# Values estimated by a neural network for possibly hypothetical materials

- Y2Ni2Ge7Pt10 (P6/mmm, no. 191): ML-r2SCAN interband ε2 (3 eV) 13.8
- Ag5GaTi6 (C2/m): ML-r2SCAN interband ε2 (3 eV) 11.7
- TiTaNbW (R-3m): ML-r2SCAN interband ε2 (3 eV) 17.8
- Pd2Ir3Zn (R32, no. 155): ML-r2SCAN interband ε2 (3 eV) 14.8
- HfNi2Zn2 (C2/m, no. 12): ML-r2SCAN interband ε2 (3 eV) 15.3
- Ba3FeGe3 (Imm2): ML-r2SCAN interband ε2 (3 eV) 11.9
- Cs15Ba12Pd3Au5O10 (Cmme, no. 67): ML-r2SCAN+rVV10 interband ε2 (3 eV) 2.21
- Bi6Ni2O3N (C2/m, no. 12): ML-r2SCAN interband ε2 (3 eV) 13.3
- Ba2NiAg3Sn4 (P-4m2, no. 115): ML-r2SCAN interband ε2 (3 eV) 10.0
- Zn3Ir4Pt (P4/mmm, no. 123): ML-r2SCAN interband ε2 (3 eV) 13.7
- Hf2Sc2Cr2SnRh (R-3m, no. 166): ML-r2SCAN interband ε2 (3 eV) 15.3
- Nb2IrZn (Pmmm, no. 47): ML-r2SCAN interband ε2 (3 eV) 20.0
- Sr4In8Ag3IrPd3Ru (P21/m): ML-r2SCAN+rVV10 interband ε2 (3 eV) 7.22
- La2CoPdN (R3m, no. 160): ML-r2SCAN interband ε2 (3 eV) 10.4
- Cu3O2 (P-421m): ML-r2SCAN interband ε2 (3 eV) 4.52
- CaZnIr (Pnma, no. 62): ML-r2SCAN interband ε2 (3 eV) 13.0